Within ML-HSE, BaGa2Te4 (space group P4/nbm) is found to have a refractive index n of 2.7.
Pt6Zr2Mg (space group No. 191) was studied in ML-r²SCAN, where its dip reflectance equals 49 %.